Surrogate-model predictions

HgIn(10-14) (R-3m) on a dicobalt silicide (101) (Pnma) substrate was studied in estimated r2SCAN+rVV10, where its work per unit area to separate the interface into two free surfaces equals 2.35 J m-2.